Surrogate-model predictions

crystal & symmetry & case & theory & remark & result \\
\hline
monoclinic ZrO2 & P21/c & nearest-neighbor pair of indium replacing a zirconium atom and a Ba_Zr substitution & ML-predicted HSE06 & shallow levels aren't counted & charge transition level (0/-1) below the conduction band minimum 4.38 eV \\
monoclinic HfO2 & - & I_O-Mg_Hf complex & surrogate HSE06 & - & charge-conserving binding energy for I_O(+5) + Mg_Hf(0) → I_O–Mg_Hf(+5) 3.44 eV \\
4H-SiC & P63mc & N occupying one Si site paired with H occupying one Si site at nearest-neighbour distance & ML-predicted HSE06 & - & energy lowering upon pairing, H_Si(-2) + N_Si(+1) → H_Si–N_Si(-1) 1.74 eV \\
Y3Al5O12 & - & +4 state of Ge in interstitial configuration, garnet & ML-predicted r2SCAN & - & diffusion barrier 1.51 eV \\